Estimates, from a fitted model

For each compound: ML-estimated band-gap energy [electron-volts]; ML-estimated shear modulus [gigapascals]; ML-estimated formation energy [eV/atom]; ML-estimated incompressibility [GPa]
Cu2.85Li0.15Br: 2.1 19.4 -0.28 62
AlBiH6: 3.0 11.2 0.20 15.6
ErNi0.8832SbPt0.0768: 0.14 59 -0.97 101
K16Ta2N8O: 1.6 13.3 -0.51 32.3
K3BSb2: 1.7 7.4 -0.35 14.7
AsP2.7Te0.3O9: 3.6 27.8 -1.99 39.3
Ca3NiSb2O9: 3.5 75 -2.42 153
NaTm(PS3)2: 2.7 16.8 -1.06 33.9